Task: estimate the ML-r²SCAN+rVV10 result for trigonal As2 Cs3 F9 [P-3m1].
Answer: ΔH<sub>f</sub> -2.65 eV/atom